A fitted model's guesses for materials that may not exist.

When the ordered Cs₀.₅Na₀.₅InSb₄(221̄) surface [C2] is calculated with ML-r2SCAN+rVV10, the γ_surf is 0.4 J/m^2.
When the As₃CoMn₆P₄Ti₃(101̄0) surface [P6₃/mmc] is calculated with ML-r2SCAN, the γ_surf is 1.3 J/m^2.